compound & symmetry & method & electron polaron mass [m0] \\
\hline
CaGd16Cd3O28 & #2 & ML-r²SCAN & 0.74 \\